Estimates, from a fitted model

The ML-estimated band gap of CaAl2Ga2O7, for what it's worth, is 5.49 eV.
The ML-estimated static dielectric constant of KAsTeSe6, for what it's worth, is 15.2.
The ML-estimated Debye temperature of CeNi2P0.21Si1.79, for what it's worth, is 353 kelvin.
The ML-estimated highest Γ-point phonon frequency of SmRu4Sb12, for what it's worth, is 30 meV.
The ML-estimated shear modulus of Nb0.981B1.4Te0.6, for what it's worth, is 90 GPa.
The ML-estimated Young modulus of B2C2Cl, for what it's worth, is 76 GPa.
The ML-estimated shear modulus of Te2O5F2, for what it's worth, is 35 GPa.
The ML-estimated electron affinity of Cs2Se (space group Fm-3m), for what it's worth, is 0.45 electronvolts.
The ML-estimated band gap of Cd0.5Fe0.5O (space group Fm-3m), for what it's worth, is 0.89 eV.
The ML-estimated phonon thermal conductivity of SrMg4Sn2, for what it's worth, is 1.31 W/(m K).
The ML-estimated band gap of CsGa2AsSe5, for what it's worth, is 2.12 eV.
The ML-estimated band gap of Zr0.97Ag0.03Cl2, for what it's worth, is 0.59 eV.
The ML-estimated band gap of Cs2WCl3.74O2.26, for what it's worth, is 3.17 eV.
The ML-estimated specific resistance of Na(RhS)2, for what it's worth, is 196 μΩ cm.
The ML-estimated volume per atom of V2MnH4O8, for what it's worth, is 10.78 Å³ per atom.
The ML-estimated volume per atom of Ca2Ru(SiO4)2, for what it's worth, is 14.94 Å³ per atom.